Estimates, from a fitted model

Columns: ML-estimated volume per atom [Å³]; ML-estimated energy of formation [eV/atom]
Cs₂ThV₂O₈ = 18.8, -2.87
ThAs₂H₆O₁₀ = 11.5, -1.68
KUMoH₃O₈ = 14.1, -2.11
U₂CuP₂H₁₆O₂₀ = 10.4, -1.70
UH5CNF5 = 10.1, -1.85
Ba₂PuPtSe₆ = 27, -1.47
HfTh₃ = 30, -0.13
Au₅CuFO₁₁U (P2₁/c, No. 14) = 13.9, -0.93